Machine-learning estimates, not calculations

[ML-predicted r2SCAN+rVV10] C2/m TaAs2(20-1) on P63/mmc Dy(10-11): work of separation = 3.16 J/m²
[ML-predicted r2SCAN+rVV10] Gd2BiO2 (001)/YbIn (100) interface: work of separation = 2.63 J/m²